Q: What does ML-r²SCAN give for SnCa2Ge2 (space group Cmmm)?
A: The D(EF) is 0.330 per eV per atom.

Task: estimate the ML-r²SCAN result for NbPtZrGe (space group I-4m2).
Answer: D(EF) 0.62 per eV per atom

Q: What does ML-r²SCAN give for Zn2CuMn (space group Fm-3m)?
A: The D(EF) is 0.328 per eV per atom.

Task: estimate the ML-r²SCAN result for Ni9Ga3Zn6Ba3Ge4 (space group P4mm).
Answer: D(EF) 0.506 per eV per atom